README: all listed values are machine-learned estimates of what the stated method would give and should not be cited as calculations or measurements. Some random noise has been added.

Using ML-HSE06, we find that the Eb for neutral defects (positive = bound) for W in an interstitial position next to a vanadium-for-Zn substitution in cubic zinc monosulfide is about 2.5 eV.
The ML-HSE06 prediction for the interstitial trapping energy (energy before capture minus energy after, neutral charge states throughout) of one chlorine atom in an interstitial position held at the In2V cluster in diamond-cubic germanium (Fd-3m) is 2.98 eV.
With exchange and correlation described by ML-r2SCAN+rVV10, the relaxed separation energy per unit area for Au(111) bonded to B-terminated ReB2(0001) with nitrogen at a coverage of 0.71 ML in between (remark: this method has passed no lab check, and failed one on pairs that react) is 0.34 J/m^2.
For carbon occupying one Si site at the interface between ScGe and Si(110) (remark: an idealized interface), the segregation energy per dopant atom at the ML-r2SCAN level of theory is about -0.9 eV.
Q: What is the ML-r2SCAN+rVV10 relaxed interfacial work of separation for V(110) bonded to rutile-type TiO2(100) with chromium impurities at 7.4e14 cm⁻² in between (remark: this method failed a lab check: a work of adhesion's change between two substrates)? A: 2.8 J/m^2.
System: the complex formed by Al at an interstitial site and Co incorporated on the Ga sublattice in CuAu-I ordered In0.5Ga0.5As (P-4m2, an ordered alloy); functional: ML-HSE06; binding energy Eb (neutral defects, energy cost of separating the pair): about 1.2 eV.
The ML-HSE06 data give the total binding energy (energy released on assembling the neutral cluster from isolated neutral defects) for a vacant site bordered by one Ga and one Si in substitutional positions in diamond-cubic Ge (Fd-3m) as about 0.54 eV.
According to ML-r2SCAN, the work of separation (relaxed, with the impurity staying on whichever surface gives the lower energy) for Co(0001)/ThO2(111) with 10.6 fluorine atoms per square nanometre between film and substrate (remark: not checked against measurements) equals 0.88 J/m^2.
Property: complex binding energy (energy cost of separating the pair) for neutral defects; system: Al incorporated on the Ge sublattice paired with an interstitial Zr atom in zinc-blende Si$_{0.5}$Ge$_{0.5}$ (ordered alloy phase); ML-HSE06 value: 1.6 eV.
The predicted bulk-to-interface segregation energy for the chlorine interstitial placed at the amorphous Ta0.9Nb0.1O2.5-on-Si(001) interface (remark: an idealized interface; a learned potential made the glass), using ML-r2SCAN, is -2.8 eV.
For reference, the ML-HSE06 association energy (isolated defects minus complex) for neutral defects for a nearest-neighbor Crᵢ–Hᵢ pair in Ge is about 2.2 eV.
The short answer is that the ML-HSE06 pair binding energy for a vacancy on the Mo sublattice immediately neighbouring tantalum at a site normally held by Te in 1L-MoTe2 (remark: all defects neutral) is about 2.9 eV.
For Ti on In's site next to interstitial Al in zinc-blende InP (F-43m), ML-HSE06 gives the binding energy Eb (> 0 is attractive) for neutral pair from neutral constituents as 0.84 eV.
The predicted binding energy (positive if they attract) (between neutral defects) for Ge on C's site next to interstitial Cl in C (Fd-3m), using ML-HSE06, is about 1.71 eV.
